Estimates, from a fitted model

compound | ML-estimated dielectric constant
Al2BaS4: 8.7
Mg0.57Ni0.43O: 9.9
LiMg0.8Co0.2PO4: 7.1
Er2FeSe4: 13.2
CrO6Tl3 [#148]: 18.2
HLaO2: 18.5
Be0.61Mg0.39O [Fm-3m]: 9.4
H6NdO9Sm3: 15.3
NbO6TiY: 25.2
As2Eu3Fe2Mg4P4: 17.8
Ca2Fe2Nd4O11: 25.1
GeO6PbSe: 22.8
AgBaO4V: 12.6
AgCO: 8.0
Si3Ag2SnO9: 8.0
K2CuSi2O6: 5.8